Approximate values from a learned model (not simulated directly).

[ML-r2SCAN+U and HSE06] tantalum niobium chromium oxide (Ta2NbCr3O12) in P-4: ε(0) = 31.2
[ML-r2SCAN] barium strontium calcium oxide (BaSrCa6O8) in P-3m1: ε(0) = 19.2
[ML-PBEsol+U] tin ruthenium iridium oxide (SnRuIrO6) in P42nm: ε(0) = 19.7
[ML-PBEsol+U] bismuth nickel oxide (Bi2Ni4O9) in Pbam: ε(0) = 14.9
[ML-HSEsol] AgSbP2S6 in P-1: ε(0) = 21.5
[ML-r2SCAN] radium magnesium antimonide (RaMg2Sb2) in P-3m1: ε(0) = 14.5
[ML-r2SCAN] SiB6CP6 in R3m: ε(0) = 9.5
[ML-B3LYP] La7Cs8GaO16 in Cm: ε(0) = 18.5
[ML-r2SCAN and r2SCAN+rVV10] MgAg2SiS4 in I-42m: ε(0) = 7.6
[ML-r2SCAN] NaBeSiO3(OH) in P21/c: ε(0) = 5.95
[ML-r2SCAN+rVV10 and PBEsol+U] barium silver indium telluride (Ba2AgInTe5) in Cmc21: ε(0) = 18.9
[ML-r2SCAN+rVV10 and HSE06] Ba3GdInTe6 in R-3c: ε(0) = 15.0